Estimates, from a fitted model

# ML-estimated band gap [electron-volts]
LiTmIr4O10, 0.63
CuGaTe1.3Se0.7, 1.32
SiAlAgSe4, 2.90
Cs3Y3CdHg3Se10, 2.33
ScAsSe4, 1.28
Zn(CoH3)2Cl2, 3.76
Lu(ScS2)3, 1.99
Rb2ZrBr6 (Fm-3m, #225), 3.41
Rb2ReBr3.5Cl2.5, 1.93
Cs4Mn3HgS6, 2.54
Cu6PSe5Cl, 1.71
Y0.2Bi0.8SeBr, 1.40
KRbY8O13, 5.46
In1.5HgGa0.5Se4, 1.56
ErKOSe (P4/nmm, #129), 3.62
K3BN2 (P21/c, #14), 2.76
Ca0.99Fe0.01Lu2Te4, 1.48
LiGa3B2O8, 5.11
In2Te2.84Se0.16, 1.04
Ag2ZnP1.8As0.2S6, 2.49
Rb7Pt2Cl15, 2.05
LiBi3(IO2)2, 2.41
Si0.95Ge0.05BiTe3, 0.25
CaCu0.5904O1.3776, 2.78
Cd0.3Zn0.7Se, 2.29
In0.98Ga0.01As0.02P0.99, 1.36
SnAg2PdS4, 1.36
LiNb0.89Ta0.11O3, 3.86
Ag2Hg3Se4, 0.72
B0.01Ga0.99As, 1.41
Na2Ca3Sm2S4O15, 5.52
BaCu2Si0.5Sn0.5Se4, 1.84